At the ML-r²SCAN+rVV10 level, the Al_Ag + Ag_Al antisite pair in chalcopyrite AlAgTe₂ (charge: 0) shows a formation energy of a close antisite pair of 1.2 eV.
At the ML-r2SCAN level, LiBiO₂ [Immm] shows a low-frequency dielectric constant of 35.
According to ML-r²SCAN+rVV10 with HSE06 band edges, Pmmn Cu3Al(100) on I4/mmm Nd2O2Te(102) (remark: this method failed a lab check; 4f levels left out) has a Schottky barrier Φn of 1.3 eV.
According to ML-r2SCAN, B and Fe on each other's sites in Fe3B4 [Immm] (charge: 0) has a formation energy of a close antisite pair of 4.2 eV.